# Surrogate-model predictions (not calculations)

Calculations on LaK$_{4}$Sb$_{3}$Se$_{4}$S$_{4}$ (Pca2$_{1}$, No. 29) with ML-DFT-r2SCAN yield a ΔH$_{f}$ of -1.15 eV per atom.

Calculations on a-ZrO$_{2}$ covered by crystalline HfTiC$_{2}$ with ML-DFT-r2SCAN (remark: a learned potential made the glass; this method failed a lab check) yield a metal gate effective work function of 4.59 eV.

With ML-r²SCAN with HSE06 band edges, we obtain for the VNi$_{3}$/ZnS(001) contact (remark: this method failed a lab check) an electron Schottky barrier of 1.20 eV.

Calculations on zinc chromium zirconium selenide (ZnCr$_{2}$ZrSe$_{6}$) (Pmma, No. 51) with ML-r²SCAN+rVV10 yield an effective mass of holes of 0.82 m₀.

With ML-r²SCAN with hybrid band edges, we obtain for amorphous Sc0.8Zn0.2O1.4 on GaN (remark: a learned potential made the glass; this method failed a lab check) a conduction band offset (CBO, the insulator relative to the semiconductor) of 1.46 eV.

With ML-DFT-r2SCAN, we obtain for Ir and P on each other's sites in Ba3La9P2Ir6 (P2/m) (charge: 0) a formation energy of a close antisite pair of 0.18 eV.

Calculations on a tetragonal HgCdTe$_{2}$(001) [zincblende (100)]/hexagonal MoSe$_{2}$(0001) heterostructure with ML-r²SCAN+rVV10 with HSE06 band edges yield a VBO (film − the substrate) of 0.36 eV.

With ML-r²SCAN+rVV10, we obtain for BaHg3S4 (R-3m) (temperature: 300) an average lattice thermal conductivity κ$_{L}$ at 300 K without isotope scattering (Boltzmann transport equation, r2SCAN) of 0.82 W/m-K.

With ML-r²SCAN and r²SCAN+rVV10, we obtain for Ho$_{3}$Rb$_{3}$Po$_{4}$Se$_{2}$ (R$\bar{3}$m, No. 166) a static ε$_{r}$ of 12.6.

With ML-DFT-r2SCAN, we obtain for calcium copper arsenide (Ca$_{2}$Cu$_{21}$As$_{8}$) (Cmmm, No. 65) a Drude plasma energy ħΩ_p of 3.21 eV.

With ML-DFT-r2SCAN, we obtain for the (100) surface of MoNiPdPt (P4mm) a surface energy σ of 2.46 J/m^2.

With ML-r²SCAN with hybrid band edges, we obtain for the GaN/a-Be$_{0.5}$Lu$_{0.5}$O$_{0.76}$N$_{0.33}$ interface (remark: a learned potential made the glass; this method failed a lab check) a conduction band offset (CBO, the insulator relative to the semiconductor) of 1.40 eV.

With ML-DFT-r2SCAN, we obtain for lithium cadmium chloride (Li$_{2}$CdCl$_{4}$) (I$\bar{4}$2d, No. 122) an effective mass of holes of 4.0 m₀.

With ML-DFT-r2SCAN, we obtain for manganese titanium germanide (MnTiGe) (P4/nmm, No. 129) a shear modulus of 63 GPa.

With ML-r²SCAN with hybrid band edges, we obtain for the monolayer MoS$_{2}$/a-Hf$_{0.8}$Al$_{0.2}$O$_{1.9}$ interface (remark: a learned potential made the glass; this method failed a lab check) a conduction band offset (CBO, the insulator relative to the semiconductor) of 2.36 eV.

With ML-DFT-r2SCAN, we obtain for V$_{5}$Hf$_{5}$Sb$_{6}$As$_{2}$ (R3m, No. 160) a shear modulus of 65 GPa.

With ML-r²SCAN+rVV10, we obtain for Pm-3m CoGa(110) on F-43m SiGe(110) (remark: this method failed a lab check) a W$_{sep}$ of 2.62 J/m^2.

Calculations on K2TaAlSb2O10 (R3) (at 300 K) with ML-DFT-r2SCAN yield an isotope-pure lattice thermal conductivity (LTC) of 3.6 W/m-K.

Calculations on Si$_{16}$C$_{17}$ (P31m, No. 157) with ML-GW (G₀W₀@r²SCAN) yield a predicted bandgap energy of 2.91 eV.

With ML-DFT-r2SCAN, we obtain for a-SiO$_{2}$ covered by TaTc (remark: a learned potential made the glass; this method failed a lab check) a metal gate effective work function of 4.06 eV.

With ML-DFT-HSE06, we obtain for an O vacancy in CuSiO$_{3}$ (R$\bar{3}$, No. 148) (remark: further charges may be stable) a charge-state transition level (0/-1) referenced to the VBM of 3.98 eV.

With ML-r²SCAN+rVV10 with HSE06 band edges, we obtain for rhombohedral CdCl$_{2}$(0001) covered by hexagonal C(0001), fit 2 (remark: this method failed a lab check) an electron Schottky barrier of 0.52 eV.

With ML-DFT-HSE06, we obtain for GaWO3(OH)3 (P63) a predicted bandgap energy of 5.46 eV.

Calculations on non-crystalline Ge$_{0.15}$Si$_{0.11}$As$_{0.34}$Te$_{0.08}$S$_{0.32}$ with ML-DFT-HSE06 (remark: a learned potential made the glass) yield a predicted gap without tail states of 2.01 eV.

Calculations on a (010) slab of intermetallic Cs$_{3}$Pt (Pnma, No. 62) with ML-DFT-r2SCAN yield a vacuum work function of 1.82 eV.

Calculations on intermetallic Na$_{2}$InGaSn$_{4}$ (I$\bar{4}$2d, No. 122) with ML-DFT-r2SCAN yield a predicted bandgap energy of 0.42 eV.

Calculations on one oxygen and one molybdenum atom with their lattice sites swapped in molybdenum oxide (MoO$_{2}$) (P4$_{2}$/mnm, No. 136) (charge: 0) with ML-r²SCAN+U yield a formation energy of a close antisite pair of 11.14 eV.

Calculations on non-crystalline Nb$_{0.45}$Zr$_{0.44}$Al$_{0.06}$Ta$_{0.05}$O$_{2.22}$ with ML-r²SCAN+rVV10 (remark: a learned potential made the glass) yield a formation energy of -3.21 eV per atom.

Calculations on a Zr substitutional on Rb in rubidium chromium oxide (RbCrO$_{2}$) (R$\bar{3}$m, No. 166) with an ML model of the study of a defect (r²SCAN, against HSE06's band edges) (remark: further charges may be stable) yield a defect formation energy for a midgap Fermi level, minimized over the allowed atomic chemical potentials of 3.49 eV.

With ML-DFT-r2SCAN, we obtain for the Pd$_{3}$B/Ge(111) contact an interfacial energy σ of -0.03 J/m^2.

With ML-r²SCAN+rVV10, we obtain for a (01$\bar{1}$2) slab of hafnium mercury platinum sulfide (Hf$_{3}$HgPt$_{3}$S$_{13}$) (P$\bar{3}$m1, No. 164) an ionization potential of 5.95 eV.

Calculations on a rhombohedral Ga$_{2}$O$_{3}$(01$\bar{1}$2)/orthorhombic CaH$_{2}$(001) heterostructure with ML-r²SCAN+rVV10 with HSE06 band edges yield a VBO (film − the substrate) of -1.23 eV.